Surrogate-model predictions for real and hypothetical materials

crystal, space group, case, theory, remark, result
rhombohedral Ca₂MgMoO₆, R3, "pair of Ca_Mo and Mo_Ca antisite defects, charge: 0", ML-DFT (r2SCAN), -, formation energy of a close antisite pair 4.09 eV
"non-crystalline cobalt-molybdenum-boron (79 at.% Co, 12 at.% Mo and 9 at.% B)", -, -, ML-DFT (r2SCAN), a learned potential made the glass, density 8.93 g cm⁻³
triclinic LiAg₄H₂₄C₁₅S₃N₁₃, P-1, -, ML-r2SCAN+rVV10, -, E_f -0.05 eV per atom
Pnma ZrGe(001) on Fm-3m NdS(100), -, -, ML-r2SCAN+rVV10, this method failed a lab check, work of separation 1.40 J/m²
orthorhombic ScSeB₃, Cmcm, -, "ML-r2SCAN, quasi-harmonic to first order", -, r²SCAN orientation-averaged coefficient of linear thermal expansion at 300 K 7.3 10⁻⁶/K
orthorhombic CrFeIr₂, Pmm2, -, ML-DFT (r2SCAN), -, plasma frequency 4.13 eV
V3Sn on diamond(111), -, -, ML-DFT (r2SCAN), -, specific interface energy γi 2.91 J/m²
orthorhombic K₂LiInP₂, Ibam, "(011) facet, from the bulk band edges", ML-hybrid DFT (HSE06), -, E_vac − E_VBM 3.92 eV
"ZnS₁₋ₓSeₓ (x = 0.8125)/Si₁₋ₓGeₓ (x = 0.78125), strained to Zn₀.₄₃₇₅Mg₀.₅₆₂₅S (110)", -, -, ML-HSE06 + spin-orbit coupling, this method failed a lab check, valence band offset of ZnS₀.₁₈₇₅Se₀.₈₁₂₅ with respect to Si₀.₂₁₈₇₅Ge₀.₇₈₁₂₅ -1.56 eV
orthorhombic K₃Ta₂NbO₉, Pmm2, -, ML-hybrid DFT (HSE06), -, predicted energy gap 3.28 eV
AgAlGeTe4, I-4, at 300 K, ML-r2SCAN+rVV10, -, kL (no isotope scattering) 2.40 W/(m·K)
"silicon-arsenic-selenium glass (8 at.% Si, 8 at.% As and 84 at.% Se)", -, -, an ML model of a learned potential, -, density 3.87 g cm⁻³
"GaAs₁₋ₓPₓ (x = 0.0625)/In₀.₀₆₂₅Al₀.₂₅Ga₀.₆₈₇₅P, strained to GaAs₀.₉₃₇₅Sb₀.₀₆₂₅ (110)", -, -, ML-HSE06 + spin-orbit coupling, this method failed a lab check, valence band offset of GaAs₀.₉₃₇₅P₀.₀₆₂₅ with respect to In₀.₀₆₂₅Al₀.₂₅Ga₀.₆₈₇₅P 0.45 eV
largely disordered PbZn gate electrode on hafnium oxide, -, -, ML-DFT (r2SCAN), a learned potential made the glass; this method failed a lab check, EWF 3.99 eV
YZn/germanium(110), -, -, ML-r2SCAN with HSE06 band edges, this method failed a lab check, n-type SBH 0.52 eV
monolayer MoSSe (Se side down) on ZrSiTe, -, -, ML-r2SCAN+rVV10, -, unrelaxed work of separation W_sep 0.29 J/m²